Surrogate-model predictions for materials that may not exist (not simulated directly)

Within ML-r²SCAN+rVV10, Cs2GeAsBr9 [Pnma] is found to have a predicted band gap of 2.13 eV.